Crystal & Space group & Theory & Photon energy hν at the 10 per micron onset of direct absorption [eV] \\
\hline
Fr2CaBr4 & I4/mmm & ML-r²SCAN+rVV10 shifted to the HSE06 gap & 6.19 \\
K2Rh3S4 & Fmmm & ML-r²SCAN shifted to the HSE06 gap & 2.07 \\
magnesium silver niobium oxide (Mg$_2$AgNb$_2$O$_8$) & C2/c, no. 15 & ML-r²SCAN+U shifted to the HSE06 gap & 2.10 \\
Cl1 Cs1 F2 Tl2 & P2$_1$/m, no. 11 & ML-r²SCAN+rVV10 shifted to the HSE06 gap & 4.45 \\
Sr3Al6Te16Pb4 & Pca21 & ML-r²SCAN+rVV10 shifted to the HSE06 gap & 2.63 \\
ordered Cs₀.₅Li₀.₅SrBr₃ & #146 & ML-r²SCAN+rVV10 shifted to the HSE06 gap & 6.44 \\
C16H12N2Al2 & P21/m & ML-r²SCAN+rVV10 shifted to the HSE06 gap & 3.77 \\
C$_{10}$H$_{16}$N$_2$O$_4$ & P$\bar{1}$, no. 2 & ML-r²SCAN+rVV10 shifted to the HSE06 gap & 5.47 \\
Ca2 Cl2 O2 Zn1 & P2$_1$, no. 4 & ML-r²SCAN shifted to the HSE06 gap & 6.30 \\
Ag3 Ca3 Na4 P5 Se15 & P2$_1$/m, no. 11 & ML-r²SCAN+rVV10 shifted to the HSE06 gap & 3.15 \\
Li4La3BiS8 & P63/m & ML-r²SCAN shifted to the HSE06 gap with spin–orbit coupling & 2.88 \\
PbC$_{10}$N$_2$H$_8$F$_2$ & C2/m, no. 12 & ML-r²SCAN+rVV10 shifted to the HSE06 gap & 4.38 \\
Gd2Te4O11 & C2/c & ML-r²SCAN shifted to the HSE06 gap & 4.96 \\
Rb6CaTl2CdBr6Cl6 & R3c & ML-r²SCAN+rVV10 shifted to the HSE06 gap & 4.91 \\
C12H14NaN7O3 & C2/c & ML-r²SCAN+rVV10 shifted to the HSE06 gap & 4.38 \\
C$_{16}$H$_{20}$AuNO$_2$ & P$\bar{1}$, no. 2 & ML-r²SCAN+rVV10 shifted to the HSE06 gap & 4.37 \\
Ba2 Br1 F1 O1 & Cmme, no. 67 & ML-r²SCAN+rVV10 shifted to the HSE06 gap & 5.84 \\
KBBF (KBe$_2$(BO$_3$)F$_2$) & R32, no. 155 & ML-r²SCAN shifted to the HSE06 gap & 9.64 \\
C$_{13}$H$_{10}$Br$_2$O$_2$ & P$\bar{1}$, no. 2 & ML-r²SCAN+rVV10 shifted to the HSE06 gap & 4.02 \\
Au1 Br2 Cs1 I2 & P2$_1$/c, no. 14 & ML-r²SCAN+rVV10 shifted to the HSE06 gap & 1.84 \\
thallium calcium fluoride (TlCaF$_3$) & Pm$\bar{3}$m, no. 221 & ML-r²SCAN+rVV10 shifted to the HSE06 gap & 5.84 \\
radium tin chloride (RaSn$_2$Cl$_6$) & C2/m, no. 12 & ML-r²SCAN+rVV10 shifted to the HSE06 gap & 4.37 \\
francium calcium protactinium oxide (Fr$_3$Ca$_2$PaO$_6$) & C2/m, no. 12 & ML-r²SCAN shifted to the HSE06 gap & 5.22 \\
nickel hafnium oxide (NiHf$_2$O$_4$) & Cm, no. 8 & ML-r²SCAN shifted to the HSE06 gap & 2.25 \\
KTiAlO4 & C2 & ML-r²SCAN shifted to the HSE06 gap & 6.36 \\
bismuth yttrium tin oxide (Bi$_7$YSn$_6$O$_{24}$) & P1, no. 1 & ML-r²SCAN shifted to the HSE06 gap with spin–orbit coupling & 4.18 \\
Bi1 Rb1 Si1 & C2/m, no. 12 & ML-r²SCAN+rVV10 shifted to the HSE06 gap & 1.54 \\
barium scandium rhodium oxide (Ba$_3$ScRhO$_6$) & R$\bar{3}$c, no. 167 & ML-r²SCAN shifted to the HSE06 gap with spin–orbit coupling & 4.33 \\
C$_{24}$H$_{20}$Ni$_3$N$_{10}$O$_{10}$ & P$\bar{1}$, no. 2 & ML-r²SCAN+rVV10 shifted to the HSE06 gap & 4.63 \\
Br8 Cl16 Nb3 Tl3 & R3m, no. 160 & ML-r²SCAN+rVV10 shifted to the HSE06 gap & 2.82 \\
Tb(SiO3)F & P-62m & ML-r²SCAN shifted to the HSE06 gap & 8.25 \\
F1 Mg5 O12 P3 & P$\bar{1}$, no. 2 & ML-r²SCAN shifted to the HSE06 gap & 9.06 \\